ZnCdSe (68.75% Zn)/AlGaSb (12.5% Al) heterojunction on a (001) GaAs0.375Sb0.625 substrate; ML-HSE06 with spin–orbit coupling (remark: this method failed a lab check); barrier height for electrons going from Zn0.6875Cd0.3125Se to Al0.125Ga0.875Sb: 0.57 eV
orthorhombic LiMn4(PO4)3 [Pnma, No. 62], neutral vacant Li site (Va_{Li}), Li-rich limit; ML-r²SCAN; defect formation enthalpy ΔHf: 3.79 eV
tetragonal NbSn2Bi [P4/nmm, No. 129]; ML-r²SCAN+rVV10; bulk elastic modulus: 78 GPa
a-Hf0.51Al0.28Si0.21O1.49N0.24; ML-r²SCAN+rVV10 (remark: a learned potential made the glass); formation energy E_f: -3.12 eV/atom
orthorhombic HfGeTe4 [Cmc21, No. 36]; ML-r²SCAN; bulk elastic modulus: 22.1 GPa
a-Ge23P6Se22S49 (at.%); ML-r²SCAN with HSE06's shift (remark: a learned potential made the glass; this method failed a lab check); predicted Tauc bandgap Eg: 2.12 eV
YZn in contact with β-Ga2O3(100); ML-r²SCAN with HSE06 band edges (remark: this method failed a lab check); Schottky barrier Φn: 0.03 eV
monoclinic Zn2Ga2Ge4WO15 [Cm, No. 8]; ML-r²SCAN; heat of formation: -1.83 eV/atom
Ni2In3 in contact with AlP(001); ML-r²SCAN; interfacial energy σ: 1.11 J/m^2
orthorhombic LaCo2SiC [Cmcm, No. 63]; ML-r²SCAN; bulk elastic modulus: 144 GPa
stack with a mixed oxide of uranium (75%) and neodymium (25%) between amorphous SiO2 and amorphous HfO2; ML-r²SCAN (remark: a learned potential made the glass; this method failed a lab check; the HfO2 is largely crystalline); threshold voltage shift: -0.237 V
InAlP (87.5% In)/AlAsSb (25% Sb) heterojunction on a (001) InAs substrate; ML-HSE06 with spin–orbit coupling (remark: this method failed a lab check); barrier height for holes going from In0.875Al0.125P to AlAs0.75Sb0.25: -0.26 eV